Surrogate-model predictions

- zinc-blende GaAs, complex of Te on the As site and a W atom occupying a Ga site: estimated HSE06 binding energy (positive if they attract) (Fermi level at mid-gap) -0.02 eV
- 4H-SiC (P63mc), complex of B substituting for C and a F interstitial: ML-HSE06 binding energy (positive if they attract) (B_C(0) + F_i(+1) → B_C–F_i(+1)) 2.17 eV
- m-HfO2, boron atom occupying a hafnium site paired with titanium on the hafnium site: ML-estimated HSE06 pair binding energy at total charge +1 0.45 eV
- AlAs (F-43m), interstitial O diffusion, zinc-blende, charge 0: ML-HSE06 migration energy 2.2 eV
- alpha-Al2O3 (R-3c), substitutional La on the Al site next to the Sc_Al substitutional defect: ML-HSE06 (remark: shallow levels aren't counted) +2/+1 level relative to the VBM 0.34 eV
- β-Si3N4, Sb_Si substitutional defect immediately neighbouring the Zr_Si substitutional defect: ML-predicted HSE06 (remark: shallow levels aren't counted) -2/-3 charge-state transition energy above the VBM 5.24 eV
- hafnon, HfSiO4, Al on Hf's site next to P on O's site: estimated HSE06 binding energy of the pair in charge state -1 0.78 eV
- sinoite (Si2N2O), Sc on Si's site next to interstitial H: estimated HSE06 equilibrium binding energy at the valence band's top 0.76 eV